Estimates, from a fitted model

Columns: ML-estimated polycrystalline Young's modulus [gigapascals]; ML-estimated atomic volume [Å³ per atom]
Zr2GeC: 233 16.06
MnAg3: 91 17.02
Pt0.8Rh0.2: 200 14.79
Ge1 Nb2 Pt1: 230 16.29
Ba0.92Ni4Sb10.18Sn1.82 (Im-3): 108 23.6
Hf0.46Nb0.54B2: 552 9.26
Ce0.63Gd0.37Mn2Ge2: 141 18.04
Ti0.44W0.56C: 520 10.19
Cl3 Ge3 Nb1 O13 Zr3: 99 15.58
Al1 Cu2 V1: 153 13.08
Co0.9Ni0.1: 217 11.19
Be4.75Te0.25Pt (F-43m): 255 9.79
Al0.9Cl0.1: 92 18.54
CrAg8: 83 17.07
Ti3Si0.8Ge0.2C2: 329 12.04
Sc5 Sn4 Te1: 105 23.7